Machine-learning estimates, not calculations

orthorhombic Ba₂ZnSb₂(011) on top of hexagonal NaO(101̄0) by estimated r²SCAN+rVV10 → work per unit area to separate the interface into two free surfaces 0.81 J/m2
I4/mmm WSi2(101) on Pm-3m PrCd(100) by estimated r²SCAN+rVV10 → work per unit area to separate the interface into two free surfaces 3.06 J/m2
rhombohedral Pt₂Te₃(0001) on top of monoclinic NbAs₂(201̄) by estimated r²SCAN+rVV10 → work per unit area to separate the interface into two free surfaces 0.68 J/m2
rhombohedral Ti₅Al₂C₃(0001) on top of hexagonal BaAg₅(0001) by estimated r²SCAN+rVV10 → work per unit area to separate the interface into two free surfaces 3.08 J/m2
D03-ordered Fe₃Al(111) on top of hexagonal Re(0001) by estimated r²SCAN+rVV10 → work per unit area to separate the interface into two free surfaces 4.21 J/m2
tetragonal Fe₂B(001) on top of HfO₂(010) (Pbca) by estimated r²SCAN+rVV10 (remark: this method failed a lab check: work of separation) → work per unit area to separate the interface into two free surfaces 2.48 J/m2
cubic Ir(110) on top of tetragonal TiH₂(112) by estimated r²SCAN+rVV10 → work per unit area to separate the interface into two free surfaces 3.96 J/m2
D8m W₅Si₃(110) on top of hexagonal Zn(0001) by estimated r²SCAN+rVV10 → work per unit area to separate the interface into two free surfaces 2.84 J/m2
cubic ScS(100) on top of NaCl-type NaH(100) by estimated r²SCAN+rVV10 (remark: this method failed a lab check: work of separation) → work per unit area to separate the interface into two free surfaces 0.52 J/m2
Sc(0001)/ZrN(110) (rock salt structure) by estimated r²SCAN+rVV10 (remark: this method has passed no lab check, and failed one on pairs that react) → reversible work per unit area to separate the interface into two free surfaces 3.71 J/m2
Pm-3m YbIn(110) on R-3m Bi4Se3(0001) by estimated r²SCAN+rVV10 → work per unit area to separate the interface into two free surfaces 1.1 J/m2
hexagonal ZnO(112̄0) on top of antifluorite K₂Te(111) by estimated r²SCAN+rVV10 → work per unit area to separate the interface into two free surfaces 0.49 J/m2
rhombohedral NaLuS₂(101̄4) on top of cubic NaCl(100) by estimated r²SCAN+rVV10 → work per unit area to separate the interface into two free surfaces 0.77 J/m2
rhombohedral RbLaO₂(0001) on top of monoclinic Ba₂Bi₂O₅(011) by estimated r²SCAN+rVV10 → work per unit area to separate the interface into two free surfaces 0.27 J/m2
rhombohedral RbDyO₂(0001) on top of trigonal La₂O₂S(0001) by estimated r²SCAN+rVV10 → work per unit area to separate the interface into two free surfaces 0.24 J/m2
orthorhombic Nb₅B₆(010) on top of cubic HfPdSn(100) by estimated r²SCAN+rVV10 (remark: this method failed a lab check: work of separation) → work per unit area to separate the interface into two free surfaces 3.34 J/m2
orthorhombic V₃B₄(112) on top of cubic Na₂Se(111) by estimated r²SCAN+rVV10 (remark: this method failed a lab check: work of separation) → work per unit area to separate the interface into two free surfaces 0.64 J/m2
rutile-type IrO₂(110) on top of rhombohedral KLaTe₂(011̄2) by estimated r²SCAN+rVV10 (remark: this method failed a lab check: work of separation) → work per unit area to separate the interface into two free surfaces 1.87 J/m2
orthorhombic MoP₂(010) on top of hexagonal Tc(101̄1) by estimated r²SCAN+rVV10 → work per unit area to separate the interface into two free surfaces 4.14 J/m2
tetragonal HfH₂(101) on top of rhombohedral Ca₂AsI(0001) by estimated r²SCAN+rVV10 (remark: this method failed a lab check: work of separation) → work per unit area to separate the interface into two free surfaces 0.25 J/m2
cubic Mo₃Ge(100) on top of α-Al(100) by estimated r²SCAN+rVV10 → work per unit area to separate the interface into two free surfaces 3.82 J/m2
tetragonal WSi₂(101) on top of B2 TbZn(110) by estimated r²SCAN+rVV10 → work per unit area to separate the interface into two free surfaces 3.06 J/m2
trigonal Ag₂F(101̄0) on top of olivine-type BeAl₂O₄(100) by estimated r²SCAN+rVV10 (remark: this method failed a lab check: work of separation) → work per unit area to separate the interface into two free surfaces 2.38 J/m2
tetragonal MoO₂(100) on top of rhombohedral RbHoSe₂(0001) by estimated r²SCAN+rVV10 (remark: this method failed a lab check: work of separation) → work per unit area to separate the interface into two free surfaces 0.35 J/m2